Estimates, from a fitted model

Each compound, then its ML-estimated band-gap energy [eV]
LuAgTe2 (P63/mmc): 1.1
Ba0.8Ca0.2Ce2S4: 2.2
Rb2KCeCl6: 3.5
NaSr0.24Mg3.76O8 (I4/m): 4.9
BaYSn4P7: 0.9
LuO6RbTe2 (Pbca): 3.8
NaMnCrO4 (Pnma): 1.4
Li2OsO3: 0.08
SrZn2PAs: 1.4
Ba3SnH4Br12: 4.0
Y2EuCu6Ge3Se13: 1.7
K2Mg3Ti2O8: 4.4
La4S3Br3N: 3.4
AsP0.25V0.75O5: 2.5
C0.98B0.02 (Fd-3m): 5.0
Na1.6Cs0.4In2SnSe6: 2.1
FeTeO3: 2.9
CoCl: 2.5
Cd0.36Hg0.64Te: 0.28
BaMnF9: 2.7
Dy2Se3: 1.8
Nd2SeO6: 4.5
Rb4BeAs2: 1.5
Cu2GeSe2.43S0.57: 1.1